Surrogate-model predictions

Fm-3m ScN(100) on P4mm BaTiO3(100); estimated r2SCAN+rVV10; interfacial work of separation: 1.41 J/m²
CsCl-type VTc (110) grown on cubic BaNbO3 (100); estimated r2SCAN+rVV10; interfacial work of separation: 2.62 J/m²
tetragonal CrO2 (110) grown on matlockite-type CaHBr (001); estimated r2SCAN+rVV10 (remark: this method failed a lab check: work of separation); interfacial work of separation: 0.4 J/m²
cubic LaNi2 (111) grown on tetragonal ZnCN2 (110); estimated r2SCAN+rVV10 (remark: this method failed a lab check: work of separation); interfacial work of separation: 1.32 J/m²
cubic TaN (100) grown on cubic SnTe (110); estimated r2SCAN+rVV10 (remark: this method failed a lab check: work of separation); interfacial work of separation: 1.12 J/m²
tetragonal AgAlSe2 (110) grown on trigonal MgAl2C2 (10-11); estimated r2SCAN+rVV10; interfacial work of separation: 0.67 J/m²
orthorhombic InGaN2 (010) [wurtzite (10-10)] grown on trigonal HfSe2 (0001); estimated r2SCAN+rVV10; interfacial work of separation: 0.51 J/m²
P63/mmc Ti2AlC(0001) on I-43d Th3Sb4(110); estimated r2SCAN+rVV10 (remark: this method failed a lab check: work of separation); interfacial work of separation: 2.63 J/m²